amorphous Si0.81Ta0.13Y0.06Ox | ML-r²SCAN (remark: a learned potential made the glass) | predicted E_g including tail states: 4.3 eV
amorphous Ti0.46Ta0.38Si0.16Ox | ML-HSE (remark: a learned potential made the glass) | predicted E_g including tail states: 4.2 eV
amorphous S0.69Si0.31 | ML-HSE (remark: a learned potential made the glass) | predicted band gap E_g excluding band-tail states: 3.9 eV
amorphous Sc15S85 | ML-HSE (remark: a learned potential made the glass) | predicted band gap E_g excluding band-tail states: 2.7 eV